Predictions of a model fitted to DFT for materials that may not exist

We ran ML-r2SCAN, quasi-harmonic to first order on Ga2GeO4 (space group #40) and found that its average linear CTE at 300 K (r2SCAN) is 5.3 ppm/K. We ran ML-r2SCAN, quasi-harmonic to first order on C6H8N2O (space group P21/c) and found that its average linear CTE at 300 K (r2SCAN) is 22.9 ppm/K. When intermetallic EuAu (space group #62) is calculated with ML-r2SCAN meta-GGA, the α_V/3 at 300 K is 15.7 ppm/K. When CaFeO2 (space group P-421m) is calculated with ML-r2SCAN meta-GGA, the α_V/3 at 300 K is 9.3 ppm/K. We ran ML-r2SCAN, quasi-harmonic to first order on V5Te4 (space group I4/m) and found that its average linear CTE at 300 K (r2SCAN) is 14.1 ppm/K. We ran ML-r2SCAN meta-GGA on intermetallic Ta3Ir (space group #223) and found that its α_V/3 at 300 K is 5.0 ppm/K. We ran ML-r2SCAN meta-GGA on Ti2N (dititanium nitride) (space group #136) and found that its α_V/3 at 300 K is 5.6 ppm/K. When MgAu8Ga2 (space group P-1) is calculated with ML-r2SCAN, quasi-harmonic to first order, the average linear CTE at 300 K (r2SCAN) is 18.8 ppm/K. When barium lanthanum scandium germanide (Ba2La4Sc23Ge) (space group #99) is calculated with ML-r2SCAN, quasi-harmonic to first order, the average linear CTE at 300 K (r2SCAN) is 11.4 ppm/K. When Ag2BiGeSe4 (space group Pmn21) is calculated with ML-r2SCAN meta-GGA, the α_V/3 at 300 K is 14.2 ppm/K. When C2N9TaZr10 (space group #187) is calculated with ML-r2SCAN meta-GGA, the α_V/3 at 300 K is 6.3 ppm/K. We ran ML-r2SCAN, quasi-harmonic to first order on GdLi4O6Sb (space group #5) and found that its average linear CTE at 300 K (r2SCAN) is 18.0 ppm/K.